Properties predicted by machine learning for known or invented materials (not calculations)

We ran ML-r2SCAN+rVV10 with HSE06 band edges on the orthorhombic SiSe2 (110)/hexagonal LiO (11-20) heterointerface and found that its VBO (SiSe2 − LiO) is -0.07 eV. When amorphous Si85Ge15 oxynitride with 60% N is calculated with ML-r2SCAN+rVV10 (remark: a learned potential made the glass), the Young's modulus is 173 GPa.